Machine-learning estimates, not calculations

beta-Si3N4, Nb on Si's site next to Ta on Si's site by surrogate HSE06 (remark: shallow levels aren't counted) → (0/-1) level measured from the valence band maximum 4.16 eV
zinc-blende GaAs, Mn_Ga substitutional defect and the V_Ga defect side by side by ML-estimated HSE06 (remark: shallow levels aren't counted) → +1/0 thermodynamic level (from VBM) 0.09 eV
ZrSiO4 in I41/amd, first-neighbour pair formed by the Se-on-O substitution and an extra C atom between lattice sites by surrogate HSE06 → fixed-charge binding energy for Se_O(0) + C_i(-2) → Se_O–C_i(-2) 0.42 eV
C, Cr_C bound to a nearest-neighbour C vacancy in charge state +2, diamond-cubic by ML-estimated r2SCAN → migration barrier 8.67 eV
cubic InP in F-43m, interstitial In atom adjacent to Be on the In sublattice by ML-estimated HSE06 (remark: shallow levels aren't counted) → transition level for +2/0 relative to the VBM 1.02 eV
SiC in F-43m, Zr_Si + V_Si complex in the -2 charge state, 3C by ML-estimated r2SCAN → migration barrier 4.04 eV
rutile SnO2, Ca on the Sn site paired with substitutional Cl on the O sublattice by ML-predicted HSE06 (remark: shallow levels aren't counted) → E_C − ε(+1/0) 2.15 eV
wurtzite GaN, Br on N's site next to Y on Ga's site by surrogate HSE06 → binding energy (positive if they attract) (between neutral defects) 0.09 eV
zinc-blende SiGe, C on Ge's site next to Sn on Ge's site, an ordered alloy by ML-estimated HSE06 → energy lowering upon pairing, C_Ge(0) + Sn_Ge(0) → C_Ge–Sn_Ge(0) 0.14 eV
HfO2 in Pca21, P migration by the interstitial mechanism, polar orthorhombic, charge +1 by surrogate r2SCAN → rate-limiting migration barrier 1.04 eV
rock-salt MgO, one Mn atom in an interstitial position directly beside B at a site normally held by Mg by ML-HSE06 (remark: shallow levels aren't counted) → ε(+4/+3) above the valence band maximum 1.49 eV
tetragonal SrTiO3, complex of an extra, interstitial H atom and a Ni interstitial by surrogate HSE06 → defect-pair binding energy for H_i(+1) + Ni_i(0) → H_i–Ni_i(+1) 0.1 eV
beta-Ga2O3 in C2/m, nearest-neighbor pair of a N_i interstitial and substitutional Ag on the Ga sublattice by estimated HSE06 → stabilization energy of the pair in Ag_Ga(+1) + N_i(+2) → Ag_Ga–N_i(+3) 0.38 eV
alpha-quartz GeO2, substitutional silicon on the germanium sublattice beside a Na_Ge substitution by estimated HSE06 (remark: shallow levels aren't counted) → thermodynamic charge transition level (0/-1) from the valence band 1.75 eV
Si-I, interstitial Si beside an extra, interstitial F atom by ML-estimated HSE06 → stabilization energy of the pair in F_i(+1) + Si_i(0) → F_i–Si_i(+1) 1.98 eV
zincite (ZnO), complex of a Ga atom occupying a Zn site and Y on the Zn site by surrogate HSE06 → neutral complex dissociation energy -0.43 eV